Estimates for ideal, clean interfaces

ML-r2SCAN+rVV10 predicts that Immm V3B4(001) on P4/mmm TaRu(101) has an ideal work of separation (W_sep) of 5.2 J m-2.